Estimated by a model fitted to DFT

[ML-estimated HSE] 4H-SiC, V_C-mediated S_C diffusion, singly negative: migration barrier = 3.47 eV
[estimated r²SCAN] bulk 2H-MoS2, interstitial Te (Te_i) diffusion, net charge 0: migration barrier = 0.92 eV